Calculated results with some random noise added

Q: What does approximate HSE06 give for the Sr_Hf-H_i pair in m-HfO2?
A: The binding energy evaluated at the conduction band's bottom is 0.23 eV.

Task: estimate the approximate HSE06 result for germanium on the silicon site next to interstitial chromium in diamond cubic Si (space group Fd-3m).
Answer: binding energy for Ge_Si(0) + Cr_i(+1) → Ge_Si–Cr_i(+1) 0.27 eV

Q: What does approximate HSE06 give for a single Ga atom replacing Al in the first coordination shell of Ga substituting for Al in alpha-Al2O3 (space group R-3c)?
A: The fixed-charge binding energy for Ga_Al(0) + Ga_Al(+1) → Ga_Al–Ga_Al(+1) is 0.37 eV.

Q: What does approximate HSE06 give for aluminum at a carbon site next to sulfur on the carbon site in C (space group Fd-3m)?
A: The binding energy (positive if they attract) (Al_C(-1) + S_C(+2) → Al_C–S_C(+1)) is 2.72 eV.